Estimates from a network trained on simulations for possibly hypothetical materials (not simulated directly):

Formula, Space group, Theory, "Minimum principal-axis bare plasma energy ħω_p,min [eV]"
triclinic Rh₃CaSb₂, P1, ML-DFT-r2SCAN, 1.5
tetragonal InZn₂Rh₄V, P4/mmm, ML-DFT-r2SCAN, 2.7
trigonal La₃P₂Te, P-3m1, ML-r2SCAN+rVV10, 1.6
trigonal Zn₄La₃Ga, P-3c1, ML-DFT-r2SCAN, 2.4